Estimates for ideal, clean interfaces

surrogate r2SCAN+rVV10 run on Pm-3n Nb3Ge(111) on R-3m BaGeF6(11-20) (remark: this method failed a lab check: work of separation) finished: work of separation = 0.84 J/m²
surrogate r2SCAN+rVV10 run on film of potassium(100) on CaCd2As2(0001) (remark: this method failed a lab check: work of separation) finished: work of separation = 0.65 J/m²
surrogate r2SCAN+rVV10 run on film of yttrium dihydride (111) on Ba3SnO(111) finished: work of separation = 1.47 J/m²
surrogate r2SCAN+rVV10 run on Pm-3m TiIr3(110) on C2/m Pt3Si(10-1) finished: work of separation = 4.49 J/m²
surrogate r2SCAN+rVV10 run on film of trinickel phosphide (110) on lithium telluride (111) (remark: this method failed a lab check: work of separation) finished: work of separation = 0.98 J/m²
surrogate r2SCAN+rVV10 run on film of barium orthovanadate (01-12) on copper gallium sulfide (101) finished: work of separation = 0.89 J/m²
surrogate r2SCAN+rVV10 run on film of silver indium sulfide (110) on AlInP2(112) [zincblende (110)] finished: work of separation = 1.57 J/m²
surrogate r2SCAN+rVV10 run on O-terminated PtCoO2(0001)/CuPd(110) interface (remark: this method has passed no lab check, and failed one on pairs that react) finished: work of separation = 2.84 J/m²
surrogate r2SCAN+rVV10 run on P-3m1 ZrTe2(0001) on Pnma BaCu2Se2(101) (remark: this method failed a lab check: work of separation) finished: work of separation = 0.43 J/m²
surrogate r2SCAN+rVV10 run on P63/mmc Zn(0001) on P21/c Ag2SiS3(10-1) (remark: this method failed a lab check: work of separation) finished: work of separation = 0.55 J/m²
surrogate r2SCAN+rVV10 run on film of YCu5(0001) on zinc telluride (100) (remark: this method failed a lab check: work of separation) finished: work of separation = 1.53 J/m²
surrogate r2SCAN+rVV10 run on film of cubic lanthanum(100) on hexagonal silicon nitride (10-10) (remark: this method failed a lab check: work of separation) finished: work of separation = 3.09 J/m²
surrogate r2SCAN+rVV10 run on P6422 TaSi2(10-10) on R-3m AgInO2(01-12) (remark: this method failed a lab check: work of separation) finished: work of separation = 2.27 J/m²
surrogate r2SCAN+rVV10 run on P-3m1 HfTe2(0001) on Im-3m Fe(110) finished: work of separation = 1.22 J/m²
surrogate r2SCAN+rVV10 run on film of PaAs2(001) on Ca4As2O(001) (remark: this method failed a lab check: work of separation) finished: work of separation = 0.64 J/m²
surrogate r2SCAN+rVV10 run on film of rhodium(100) on iridium oxide (101) finished: work of separation = 3.4 J/m²